Surrogate-model predictions

When the hexagonal YB2(10-10)/cubic V3Ge(111) interface is calculated with ML-estimated r2SCAN+rVV10, the work of interfacial separation is 5.97 J/m².